# Approximate values from a learned model for real and hypothetical materials

ScRh3 on diamond(001) by ML-r2SCAN with HSE06 band edges (remark: this method failed a lab check) => electron barrier 4.19 eV
Eu on diamond(111) by ML-r2SCAN with HSE06 band edges (remark: this method failed a lab check) => electron barrier 3.84 eV
Gd–3C-SiC(110) interface by ML-r2SCAN with HSE06 band edges (remark: this method failed a lab check; 4f levels left out) => electron barrier 0.66 eV
MgY–AlGaN$_{2}$(0001) interface by ML-r2SCAN with HSE06 band edges (remark: this method failed a lab check) => electron barrier 0.94 eV
AuSn–GaN(10$\bar{1}$0) interface by ML-r2SCAN with HSE06 band edges (remark: this method failed a lab check) => electron barrier 1.02 eV
Pd$_{5}$B$_{2}$–InP(110) interface by ML-r2SCAN with HSE06 band edges (remark: this method failed a lab check) => electron barrier 0.37 eV
Ta$_{2}$C–SiGe(110) interface by ML-r2SCAN with HSE06 band edges (remark: this method failed a lab check) => electron barrier 0.51 eV
PtGa$_{2}$–H-terminated diamond(100) interface by ML-r2SCAN with HSE06 band edges (remark: this method failed a lab check) => electron barrier 4.91 eV
RhO$_{2}$–InAlAs$_{2}$(110) interface by ML-r2SCAN with HSE06 band edges (remark: this method failed a lab check) => electron barrier 1.07 eV
Hf$_{5}$Sn$_{3}$–AlGaN$_{2}$(0001) interface by ML-r2SCAN with HSE06 band edges (remark: this method failed a lab check) => electron barrier 0.97 eV
Er$_{5}$Si$_{3}$–c-BN(001) interface by ML-r2SCAN with HSE06 band edges (remark: this method failed a lab check; 4f levels left out) => electron barrier 3.28 eV
VN–6H-SiC(000$\bar{1}$) interface by ML-r2SCAN with HSE06 band edges (remark: this method failed a lab check) => electron barrier 1.93 eV
Cu$_{3}$Se$_{2}$–Si(110) interface, with interfacial Sc by ML-r2SCAN with HSE06 band edges (remark: this method failed a lab check) => electron barrier 0.33 eV
Be4B on Ge(001) by ML-r2SCAN with HSE06 band edges (remark: this method failed a lab check) => electron barrier 0.51 eV
ScCo$_{2}$–ZnO(0001) interface by ML-r2SCAN with HSE06 band edges (remark: this method failed a lab check) => electron barrier -0.62 eV
Zr2Pd on ZnS(001) by ML-r2SCAN with HSE06 band edges (remark: this method failed a lab check) => electron barrier 0.95 eV
Ni$_{3}$Ge–3C-SiC(110) interface by ML-r2SCAN with HSE06 band edges (remark: this method failed a lab check) => electron barrier 0.65 eV
Y$_{5}$Si$_{3}$–CdZnTe$_{2}$(001) interface by ML-r2SCAN with HSE06 band edges (remark: this method failed a lab check) => electron barrier 0.30 eV
V$_{2}$H–SiGe(110) interface by ML-r2SCAN with HSE06 band edges (remark: this method failed a lab check) => electron barrier 0.62 eV
YZn on Si(001) by ML-r2SCAN with HSE06 band edges (remark: this method failed a lab check) => electron barrier 0.10 eV
Ba–c-BN(110) interface by ML-r2SCAN with HSE06 band edges (remark: this method failed a lab check) => electron barrier 1.68 eV
AuGa–3C-SiC(110) interface by ML-r2SCAN with HSE06 band edges (remark: this method failed a lab check) => electron barrier 0.63 eV
Cr3Si on Ge(111) by ML-r2SCAN with HSE06 band edges (remark: this method failed a lab check) => electron barrier 0.57 eV
Zr$_{2}$Si–AlGaN$_{2}$(0001) interface by ML-r2SCAN with HSE06 band edges (remark: this method failed a lab check) => electron barrier 0.76 eV
Zr$_{2}$Rh–H-terminated diamond(111) interface by ML-r2SCAN with HSE06 band edges (remark: this method failed a lab check) => electron barrier 4.13 eV
Ti$_{3}$Cu$_{4}$–ZnTe(001) interface by ML-r2SCAN with HSE06 band edges (remark: this method failed a lab check) => electron barrier 1.09 eV
ScPt$_{3}$–diamond(110) interface by ML-r2SCAN with HSE06 band edges (remark: this method failed a lab check) => electron barrier 4.22 eV
V$_{3}$Pd–3C-SiC(110) interface by ML-r2SCAN with HSE06 band edges (remark: this method failed a lab check) => electron barrier 0.34 eV
NbAl3 on AlP(001) by ML-r2SCAN with HSE06 band edges (remark: this method failed a lab check) => electron barrier 0.47 eV
TaPd3 on Si(001) by ML-r2SCAN with HSE06 band edges (remark: this method failed a lab check) => electron barrier 0.57 eV
PtGe$_{2}$–O-terminated diamond(110) interface by ML-r2SCAN with HSE06 band edges (remark: this method failed a lab check) => electron barrier 3.73 eV
RhBi$_{2}$–N-terminated diamond(100) interface by ML-r2SCAN with HSE06 band edges (remark: this method failed a lab check) => electron barrier 3.28 eV